Estimated by a model fitted to DFT

Crystal & Method & Remark & Work of separation [J/m²] \\
\hline
I-42m Cu2ZnGeSe4(101) on P42/mnm GeO2(101) & ML-estimated r2SCAN+rVV10 & - & 0.75 \\
orthorhombic SrSn(010)/hexagonal Cd(0001) interface & ML-estimated r2SCAN+rVV10 & - & 0.93 \\
Cmcm YGe(111) on P63/mmc Mg(0001) & ML-estimated r2SCAN+rVV10 & - & 1.27 \\
cubic LaNi$_2$(100)/NaTl-type LiGa(111) interface & ML-estimated r2SCAN+rVV10 & - & 1.8 \\
cubic Xe(110)/rhombohedral RbLuO$_2$(10$\bar{1}$4) interface & ML-estimated r2SCAN+rVV10 & - & 0.19 \\
tetragonal Ba$_2$CaWO$_6$(110)/TiO$_2$(112) (I4$_1$/amd) interface & ML-estimated r2SCAN+rVV10 & - & 1.1 \\
I41md TaP(101) on Pm-3m ScAl3(111) & ML-estimated r2SCAN+rVV10 & - & 2.64 \\
L12 NbIr$_3$(100)/cubic Na$_2$S(111) interface & ML-estimated r2SCAN+rVV10 & this method failed a lab check: work of separation & 0.83 \\
cubic LaRh$_2$(111)/rhombohedral Ni$_3$C(10$\bar{1}$4) interface & ML-estimated r2SCAN+rVV10 & - & 3.31 \\
hexagonal CdSe(10$\bar{1}$0)/rhombohedral KPrO$_2$(0001) interface & ML-estimated r2SCAN+rVV10 & - & 0.36 \\
orthorhombic ScGe(010)/SiO$_2$(100) (I$\bar{4}$2d) interface & ML-estimated r2SCAN+rVV10 & this method failed a lab check: work of separation & 2.34 \\
fcc Pd(110)/β′-TaRu(101) interface & ML-estimated r2SCAN+rVV10 & - & 4.71 \\
bcc Nb(110)/cubic AlAs(111)A interface & ML-estimated r2SCAN+rVV10 & this method failed a lab check: work of separation & 2.73 \\
hexagonal NbN(10$\bar{1}$0)/bcc Mo(100) interface & ML-estimated r2SCAN+rVV10 & - & 3.6 \\
Mo(110)/Ti-terminated Ti$_2$AlN(0001) (211 MAX type) stack & ML-estimated r2SCAN+rVV10 & this method has passed no lab check, and failed one on pairs that react & 5.84 \\
rhombohedral TlBiTe$_2$(0001)/cubic CdF$_2$(111) interface & ML-estimated r2SCAN+rVV10 & - & 0.33 \\
Fm-3m Ir(100) on P2/c ZnWO4(110) & ML-estimated r2SCAN+rVV10 & this method failed a lab check: work of separation & 1.93 \\
Im-3m Li(110) on Fm-3m SrF2(110) & ML-estimated r2SCAN+rVV10 & this method failed a lab check: work of separation & 0.64 \\
Pnma CaZrO3(001) on I-42d ZnGeAs2(110) & ML-estimated r2SCAN+rVV10 & - & 1.12 \\
C2/m CuAl(10-1) on P4/nmm LaSF(001) & ML-estimated r2SCAN+rVV10 & this method failed a lab check: work of separation & 1.04 \\
tetragonal SnO$_2$(100)/cubic Li$_2$AgSb(110) interface & ML-estimated r2SCAN+rVV10 & - & 1.47 \\
pyrite-type PdAs$_2$(110)/cubic YbHg(110) interface & ML-estimated r2SCAN+rVV10 & - & 2.29 \\
tetragonal Nb$_4$N$_5$(001)/orthorhombic PdF$_4$(100) interface & ML-estimated r2SCAN+rVV10 & this method failed a lab check: work of separation & 4.88 \\
Pm-3m YbIn(110) on P4/nmm BiOBr(001) & ML-estimated r2SCAN+rVV10 & this method failed a lab check: work of separation & 0.69 \\
La(001)/NbB(111) (CrB type) stack & ML-estimated r2SCAN+rVV10 & this method has passed no lab check, and failed one on pairs that react & 2.9 \\
cubic Nb$_3$Sn(110)/tetragonal Si$_3$Ge(112) [diamond structure (110)] interface & ML-estimated r2SCAN+rVV10 & this method failed a lab check: work of separation & 4.61 \\
Fm-3m Al(100) on Fd-3m YNi2(111) & ML-estimated r2SCAN+rVV10 & - & 3.54 \\
fcc Pt(111)/cation-ordered rock-salt Li$_3$NbO$_4$(110) interface & ML-estimated r2SCAN+rVV10 & this method failed a lab check: work of separation & 0.98 \\
cubic LuMg(110)/rhombohedral MgTiO$_3$(01$\bar{1}$2) interface & ML-estimated r2SCAN+rVV10 & this method failed a lab check: work of separation & 2.19 \\
P-3m1 PtTe2(0001) on Fm-3m Co(110) & ML-estimated r2SCAN+rVV10 & - & 2.01 \\
Ca(001) on LaGaO3(120) (orthorhombic perovskite structure) & ML-estimated r2SCAN+rVV10 & this method failed a lab check: a work of adhesion's change between two substrates & 1.79 \\
hexagonal MoN(11$\bar{2}$0)/rhombohedral Zr$_3$O(0001) interface & ML-estimated r2SCAN+rVV10 & - & 4.66 \\